compound & symmetry & theory & free-carrier plasma frequency [eV] \\
\hline
SnZn$_3$La$_3$CsAs$_4$ & C222 & ML-r²SCAN+rVV10 & 1.34 \\
Rh$_7$Pt$_8$AgCo & C2/m & ML-r2SCAN & 4.40 \\
CuTiHf$_2$ & P4/mmm & ML-r2SCAN & 3.01 \\
Ru$_3$Mg$_3$N & Fd-3m & ML-r2SCAN & 2.88 \\